Estimated by a model fitted to DFT

Ge, diffusion of interstitial gold, singly positive by ML-predicted r2SCAN -> migration barrier 0.2 eV
SiC (space group F-43m), vanadium migration by the interstitial mechanism, 3C, charge +2 by estimated r2SCAN -> migration barrier 2.82 eV
ZnGaInO4 (space group No. 10), complex formed by tin incorporated on the indium sublattice and a cobalt interstitial, alloy in an ordered configuration by ML-predicted HSE06 (remark: shallow levels aren't counted) -> (3+/2+) level relative to the valence band maximum 1.46 eV
monoclinic HfO2 (space group P21/c), P on Hf's site next to S on O's site by ML-predicted HSE06 -> complex binding energy for (P_Hf–S_O) (q = -3) formed from P_Hf (q = -3) + S_O (q = 0) (> 0 is attractive) 1.52 eV
monoclinic ZrO2, complex formed by copper incorporated on the zirconium sublattice and nickel incorporated on the zirconium sublattice by ML-HSE06 (remark: shallow levels aren't counted) -> (−/2−) level relative to the valence band maximum 1.74 eV
wurtzite GaN (space group P63mc), W on Ga's site next to interstitial Li by surrogate HSE06 -> complex binding energy for (W_Ga–Li_i) (q = +1) formed from W_Ga (q = 0) + Li_i (q = +1) (> 0 is attractive) 0.27 eV
InP, complex formed by tungsten incorporated on the indium sublattice and an iron interstitial by surrogate HSE06 (remark: shallow levels aren't counted) -> (+/0) level's depth below the conduction band minimum 0.15 eV
GaAs, complex formed by phosphorus incorporated on the gallium sublattice and tin incorporated on the gallium sublattice by estimated HSE06 -> complex binding energy for neutral pair from neutral constituents (> 0 is attractive) 0.21 eV
β-Si3N4, complex formed by indium incorporated on the silicon sublattice and a potassium interstitial by ML-HSE06 -> complex binding energy for neutral pair from neutral constituents (> 0 is attractive) 5.78 eV
CuAu-I ordered GaInAs2, complex formed by silver incorporated on the gallium sublattice and strontium incorporated on the indium sublattice, alloy in an ordered configuration by ML-estimated HSE06 (remark: shallow levels aren't counted) -> (0/−) level's depth below the conduction band minimum 0.5 eV
ZnO, complex formed by a carbon interstitial and an iron interstitial by ML-estimated HSE06 -> complex binding energy for neutral pair from neutral constituents (> 0 is attractive) 0.74 eV
Si, complex formed by a strontium substitutional and a nitrogen interstitial by ML-estimated HSE06 (remark: shallow levels aren't counted) -> (0/−) level relative to the valence band maximum 0.81 eV
wurtzite AlN (space group P63mc), Cd on Al's site next to Ge on Al's site by ML-predicted HSE06 (remark: shallow levels aren't counted) -> (0/2−) level relative to the valence band maximum 5.16 eV
zinc-blende SiGe (space group No. 216), complex formed by boron incorporated on the germanium sublattice and vanadium incorporated on the germanium sublattice, alloy in an ordered configuration by estimated HSE06 -> complex binding energy for neutral pair from neutral constituents (> 0 is attractive) 1.28 eV
zinc-blende ZnSe (space group F-43m), Ba on Zn's site next to interstitial H by ML-estimated HSE06 -> complex binding energy for neutral pair from neutral constituents (> 0 is attractive) 0.14 eV
zinc-blende BAs, complex formed by gallium incorporated on the boron sublattice and the boron vacancy by ML-predicted HSE06 -> complex binding energy for neutral pair from neutral constituents (> 0 is attractive) 0.42 eV
AlLaO3 (space group No. 167), diffusion of interstitial zirconium, rhombohedral, net charge +4 by ML-r2SCAN -> migration barrier 2.93 eV
β-Ga2O3 (space group C2/m), Ge on Ga's site next to Se on O's site by surrogate HSE06 -> complex binding energy for neutral pair from neutral constituents (> 0 is attractive) -0.07 eV
α-Al2O3 (space group No. 167), complex formed by gallium incorporated on the aluminum sublattice and nitrogen incorporated on the oxygen sublattice by estimated HSE06 -> complex binding energy for (Ga_Al–N_O) (q = -3) formed from Ga_Al (q = -2) + N_O (q = -1) (> 0 is attractive) -0.87 eV
quartz (SiO2) (space group No. 154), complex formed by aluminum incorporated on the silicon sublattice and copper incorporated on the silicon sublattice by surrogate HSE06 (remark: shallow levels aren't counted) -> (+/0) level relative to the valence band maximum 0.22 eV
TiO2 (space group P42/mnm), P migration by the vacancy mechanism, rutile, on Ti's site, paired with a vacancy of Ti, charge -3 by ML-estimated HSE06 -> migration barrier 2 eV
hexagonal La2O3 (space group P-3m1), S on O's site next to interstitial Li by surrogate HSE06 (remark: shallow levels aren't counted) -> (5+/3+) level relative to the valence band maximum 1.36 eV
Ir (space group Fm-3m), Bi migration by the vacancy mechanism, fcc, on Ir's site, paired with a vacancy of Ir by ML-predicted r2SCAN -> migration barrier 2.61 eV
HfZrO4 (space group Pc), Ge on Hf's site next to interstitial Zr, an ordered alloy by estimated HSE06 -> complex binding energy for neutral pair from neutral constituents (> 0 is attractive) 2.6 eV